Estimated by a model fitted to DFT

P-3m1 discandium carbide (0001) grown on R-3 Mo3Te4(10-11); ML-estimated r2SCAN+rVV10; work of separation: 2.22 J/m²
P-31m Ta2N(0001) on Fm-3m ScB12(111); ML-estimated r2SCAN+rVV10; work of separation: 8.92 J/m²
TaN-terminated ditantalum nitride (11−21)–beryllium(0001) interface; ML-estimated r2SCAN+rVV10 (remark: this method has passed no lab check, and failed one on pairs that react); work of separation: 3.67 J/m²
I4/m Hf5Te4(110) grown on Pm-3m thallium bromide (110); ML-estimated r2SCAN+rVV10 (remark: this method failed a lab check: work of separation); work of separation: 0.59 J/m²
R-3m RbNdS2(0001) on P21/m V2O5(001); ML-estimated r2SCAN+rVV10; work of separation: 0.61 J/m²
Fm-3m gold(111) grown on I-42d CuPN2(100); ML-estimated r2SCAN+rVV10 (remark: this method failed a lab check: work of separation); work of separation: 1.8 J/m²
Pnma dinickel silicide (001) grown on I4/mmm NbGa3(101); ML-estimated r2SCAN+rVV10; work of separation: 3.85 J/m²
Cmcm TiSi2(001) on Cmcm SrSn(010); ML-estimated r2SCAN+rVV10; work of separation: 0.99 J/m²
Pm-3n Cr3Si(111) on R3m InSe(0001); ML-estimated r2SCAN+rVV10 (remark: this method failed a lab check: work of separation); work of separation: 1.75 J/m²
P63/mmc thallium(0001) grown on P63/mmc magnesium(0001); ML-estimated r2SCAN+rVV10; work of separation: 1.06 J/m²
P4/mmm iron platinum (001) grown on I4mm PZT 50/50 (110) [perovskite (100)]; ML-estimated r2SCAN+rVV10 (remark: this method failed a lab check: work of separation); work of separation: 1.67 J/m²
P4/nmm WO3(001) on Fm-3m NaCl(100); ML-estimated r2SCAN+rVV10; work of separation: 0.23 J/m²
Fm-3m NbN(100) on Fm-3m Th(100); ML-estimated r2SCAN+rVV10; work of separation: 2.6 J/m²
P6/mmm magnesium diboride (10-11) grown on I4/mmm Sr4P2O(001); ML-estimated r2SCAN+rVV10 (remark: this method failed a lab check: work of separation); work of separation: 0.89 J/m²
I4/mmm diplatinum silicide (100) grown on Pmn21 Cu2MgSiS4(010); ML-estimated r2SCAN+rVV10 (remark: this method failed a lab check: work of separation); work of separation: 1.14 J/m²
Fm-3m thorium mononitride (100) grown on P42/mnm manganese(II) fluoride (100); ML-estimated r2SCAN+rVV10 (remark: this method failed a lab check: work of separation); work of separation: 1.7 J/m²
R-3m GST124(0001) grown on R-3m antimony telluride (0001); ML-estimated r2SCAN+rVV10; work of separation: 0.34 J/m²
I-42d copper indium telluride (110) grown on Fm-3m barium fluoride (110); ML-estimated r2SCAN+rVV10; work of separation: 0.51 J/m²
vanadium carbide (110)–lithium(110) interface; ML-estimated r2SCAN+rVV10 (remark: this method has passed no lab check, and failed one on pairs that react); work of separation: 2.92 J/m²
P21/m Pt6Si5(001) grown on P63/mmc Ti2GaC(10-10); ML-estimated r2SCAN+rVV10; work of separation: 2.33 J/m²
V-terminated SrVO3(001)–cerium(001) interface; ML-estimated r2SCAN+rVV10 (remark: this method has passed no lab check, and failed one on pairs that react); work of separation: 3.12 J/m²
Fd-3m LaMg2(111) on P-31c Ti6O(0001); ML-estimated r2SCAN+rVV10; work of separation: 2.82 J/m²
Pnma Cr3C(011) grown on Pm-3m VIr3(110); ML-estimated r2SCAN+rVV10; work of separation: 5.84 J/m²
R-3m antimony(0001) grown on P63/mcm Zr5Al3C(0001); ML-estimated r2SCAN+rVV10; work of separation: 1.95 J/m²
R-3m PdCoO2(01-15) grown on R-3m RbHoS2(0001); ML-estimated r2SCAN+rVV10 (remark: this method failed a lab check: work of separation); work of separation: 0.66 J/m²
Fm-3m niobium carbide (100) grown on Pn-3m SiC2N4(110); ML-estimated r2SCAN+rVV10 (remark: this method failed a lab check: work of separation); work of separation: 0.64 J/m²
Pm-3m lanthanum tristannide (110) grown on Fm-3m cadmium fluoride (111); ML-estimated r2SCAN+rVV10 (remark: this method failed a lab check: work of separation); work of separation: 1.25 J/m²
iridium monosilicide (011)–lead(001) interface; ML-estimated r2SCAN+rVV10 (remark: this method has passed no lab check, and failed one on pairs that react); work of separation: 1.5 J/m²
niobium carbide (001)–Pt3Sn(111) interface; ML-estimated r2SCAN+rVV10 (remark: this method has passed no lab check, and failed one on pairs that react); work of separation: 2.22 J/m²
Pnma titanium monoboride (101) grown on P41212 tellurium dioxide (100); ML-estimated r2SCAN+rVV10 (remark: this method failed a lab check: work of separation); work of separation: 6.11 J/m²
molybdenum trioxide (100)–potassium(110) interface; ML-estimated r2SCAN+rVV10 (remark: this method failed a lab check: a work of adhesion's change between two substrates); work of separation: 2.19 J/m²
Pmn21 TaIrTe4(001) on F-43m ZnS(111)B; ML-estimated r2SCAN+rVV10 (remark: this method failed a lab check: work of separation); work of separation: 0.53 J/m²